Q: What does ML-r2SCAN+rVV10 give for the (110) surface of Zn2Ga5Ru6Au (Pbcn)?
A: The surface energy is 2.02 J/m2.

Q: What does ML-r²SCAN give for a (010)-oriented ZnMgSrBa$_{4}$ surface (No. 44)?
A: The surface energy is 0.34 J/m2.